These calculated values have been blurred a little, so none is exact

Calculations on lutetium incorporated on the hafnium sublattice neighboring zirconium incorporated on the hafnium sublattice in monoclinic HfO₂ (space group P2₁/c) with approximate hybrid DFT (HSE06) yield a transition level above valence band (+1/0) of -0.02 eV.